Estimates, from a fitted model

Table. ML-estimated Poisson's ratio.
Cr2C: 0.22
AsAlAg2: 0.37
calcium hafnium selenide (Ca8Hf2Se13) (C2/c): 0.26
Nb0.92Zr0.08C0.964 (Fm-3m): 0.22
intermetallic Co0.08Re0.92: 0.29
titanium scandium silicide (Ti6Sc16Si7): 0.23
iron aluminum oxide (Fe2AlO2): 0.31
Sr3Al2In2Ge3O15: 0.29
zirconium aluminum nitride (Zr2AlN): 0.22
europium lead oxide (Eu2Pb2O7): 0.29
OCl: 0.28
Nb0.98In0.02: 0.40
MgSeO4: 0.23
Ba0.92Ni4Sb7.9Sn4.1: 0.27
H0.85Se0.15N0.96: 0.31
CsPrTl2Sb2S6: 0.28